Estimated by a model fitted to DFT

Crystal & Functional & Remark & Work of separation [J m⁻²] \\
\hline
Au(110) [Fm$\bar{3}$m]/Si$_{2}$CN$_{4}$(100) [Aea2] stack & surrogate r2SCAN+rVV10 & this method failed a lab check: work of separation & 1.1 \\
Pnma PtSi(011) on Pm-3m MgPd(100) & surrogate r2SCAN+rVV10 & - & 3.1 \\
NiAl(110) on HfGeO4(112) (scheelite structure) & surrogate r2SCAN+rVV10 & this method failed a lab check: a work of adhesion's change between two substrates & 1.7 \\
Cr(110)/WO$_{2}$(111) stack & surrogate r2SCAN+rVV10 & this method has passed no lab check, and failed one on pairs that react & 2.9 \\
Fm-3m LaBi(100) on R-3m MgCN2(01-12) & surrogate r2SCAN+rVV10 & this method failed a lab check: work of separation & 0.5 \\
Zr$_{5}$Si$_{3}$(0001) [P6$_{3}$/mcm]/YCuS$_{2}$(001) [Pnma] stack & surrogate r2SCAN+rVV10 & this method failed a lab check: work of separation & 1.6 \\
CuAlO$_{2}$(10$\bar{1}$0) [P6$_{3}$/mmc]/CoCr$_{2}$O$_{4}$(100) [Fd$\bar{3}$m] stack & surrogate r2SCAN+rVV10 & - & 1.4 \\
Co(10$\bar{1}$0) [P6$_{3}$/mmc]/Ge$_{2}$As$_{2}$Te$_{5}$(0001) [P$\bar{3}$m1] stack & surrogate r2SCAN+rVV10 & this method failed a lab check: work of separation & 1.5 \\
LiPd(0001) [P$\bar{6}$m2]/TlBiS$_{2}$(0001) [R$\bar{3}$m] stack & surrogate r2SCAN+rVV10 & this method failed a lab check: work of separation & 0.6 \\
VNi$_{3}$(001) [I4/mmm]/Na$_{2}$Se(111) [Fm$\bar{3}$m] stack & surrogate r2SCAN+rVV10 & this method failed a lab check: work of separation & 0.7 \\
Ti$_{4}$O$_{5}$(001) [I4/m]/Yb(111) [Fm$\bar{3}$m] stack & surrogate r2SCAN+rVV10 & - & 1.6 \\
MgSe$_{2}$(100) [Pa$\bar{3}$]/PrBr$_{3}$(11$\bar{2}$0) [P6$_{3}$/m] stack & surrogate r2SCAN+rVV10 & - & 0.2 \\